# Predictions of a model fitted to DFT for known or invented materials (not calculations)

| Formula | Space group | Case | Theory | Remark | Result |
|---|---|---|---|---|---|
| amorphous Hf47Mo40Ta13 oxide | - | - | ML-r²SCAN | a learned potential made the glass | low-frequency dielectric constant 15.2 |
| Pr2PdSnO7 | Imma | (011) surface | ML-r²SCAN | - | E_surf 1.39 J/m2 |
| Ca3ZnO4 | P4/mmm | Al on Zn's site | ML-HSE06 | further charges may be stable | (0/1+) charge transition level above the VBM 4.07 eV |
| amorphous Si66N25Co9 at 2.334 g/cm³ | - | - | ML-r²SCAN+rVV10 | a learned potential made the glass | ΔE_form -0.29 eV atom⁻¹ |
| non-crystalline Mg0.57Si0.43O1.094N0.224 | - | - | ML-r²SCAN+rVV10 | a learned potential made the glass | mass density 2.87 g cm⁻³ |
| Hf3O3N2 | Cmc21 | - | ML-HSE06 | - | predicted E_gap 4.69 eV |
| tetragonal CuGa3As2Te2 | P-4m2, No. 115 | N_Te center | ML-HSE06 | further charges may be stable | (1-/0) charge transition level above the VBM 0.05 eV |
| cubic NaF(100)/CaCu2Te2(100) [Pnma] interface | - | - | ML-r²SCAN+rVV10 with HSE06 band edges | - | band offset VBM(NaF) − VBM(CaCu2Te2) -5.42 eV |